Estimated by a model fitted to DFT

compound  system  method  fixed-charge binding energy (q = +1) [eV]
monoclinic HfO2  Ag_Hf-Li_Hf complex  estimated HSE06  0.97